| formula | space group | system | method | remark | result |
|---|---|---|---|---|---|
| bilayer PVS4 | - | - | ML-r2SCAN+rVV10 | this method failed a lab check | work of separation 0.25 J/m² |
| Ti5Ga3 | P63/mcm | (10-12) surface | ML-DFT-r2SCAN | - | work function 4.2 eV |
| La$_{4}$N$_{2}$Po$_{2}$S | C2/m, monoclinic | - | ML-r2SCAN and r2SCAN+rVV10 | - | static permittivity 21 |
| amorphous 87.6ZrO$_{2}$·4.5Al$_{2}$O$_{3}$·4.5B$_{2}$O$_{3}$·3.4Y$_{2}$O$_{3}$ | - | - | ML-r2SCAN+rVV10 | a learned potential made the glass | Young's modulus 135 GPa |